Surrogate-model predictions

surrogate HSE06 predicts that Sc at a site normally held by Hf paired with one Na atom in place of a host Hf atom at nearest-neighbour distance in monoclinic HfO2 in P21/c has a binding energy of the complex formed via Na_Hf(0) + Sc_Hf(-1) → Na_Hf–Sc_Hf(-1) of 0.58 eV.
ML-predicted HSE06 predicts that Ga substituting for C adjacent to the Mn interstitial in 3C-SiC in F-43m has a binding energy (positive if they attract) (between neutral defects) of 1.72 eV.
ML-predicted HSE06 predicts that one W atom in place of a host Zr atom with Fe substituting for Hf as its nearest neighbour in HfZrO4 in Pc (an ordered alloy) has a binding energy of the -4 complex of -0.19 eV.
ML-predicted HSE06 gives the Cu_i-Cu_i complex in diamond cubic Si in Fd-3m a defect-pair binding energy for Cu_i(+1) + Cu_i(+1) → Cu_i–Cu_i(+2) of -0.21 eV.
ML-predicted HSE06 predicts that a single Li interstitial directly beside one B atom in place of a host Ge atom in zinc-blende SiGe in F-43m (an ordered alloy) has a binding energy (positive if they attract) (Fermi level at mid-gap) of 0.3 eV.
ML-HSE06 gives a nickel atom at an interstitial site beside tantalum substituting for gallium in wurtzite GaN a binding energy (positive if they attract) (Ta_Ga(0) + Ni_i(0) → Ta_Ga–Ni_i(0)) of 0.56 eV.
ML-HSE06 predicts that the C_O-Nb_Ga pair in β-Ga2O3 has a binding energy for E_F pinned at mid-gap of -0.53 eV.
ML-estimated HSE06 predicts that W replacing a Zr atom beside Ca in place of one Zr atom in monoclinic ZrO2 in P21/c has a binding energy (attraction positive) for Ca_Zr(-2) + W_Zr(0) → Ca_Zr–W_Zr(-2) of 0.15 eV.
ML-HSE06 predicts that the first-neighbour pair formed by one Ga atom in place of a host Ge atom and F at an interstitial site in alpha-quartz GeO2 has a binding energy (positive if they attract) (Fermi level at mid-gap) of -0.49 eV.
ML-HSE06 gives the Y_Ga-N_i complex in crystalline InGaZnO4, with Ga and Zn ordered in rows a binding energy for Y_Ga(0) + N_i(+3) → Y_Ga–N_i(+3) of 0.1 eV.
ML-estimated HSE06 gives a Mn atom at an interstitial site beside C on the N site in h-BN in P63/mmc a Fermi-level-dependent binding energy at the conduction band's bottom of 0.59 eV.
ML-HSE06 predicts that substitutional indium on the tungsten sublattice next to niobium substituting for tungsten in bulk 2H-WSe2 has a binding energy in the neutral charge state of 0.22 eV.